Surrogate-model predictions

Im-3m tungsten(110)/C2/m tantalum diarsenide (10-1) junction | surrogate r2SCAN+rVV10 | work of separation 3 J/m²
Fd-3m YPt2(110) on P4132 Mo3Al2C(110) | surrogate r2SCAN+rVV10 | work of separation 3.94 J/m²